Formula  Space group  Functional  Electronic density of states at the Fermi level N(E<sub>F</sub>) [per eV per atom]
tetragonal Sc<sub>2</sub>Au<sub>4</sub>Zn<sub>3</sub>Ni  P-4m2  ML-DFT-r2SCAN  0.52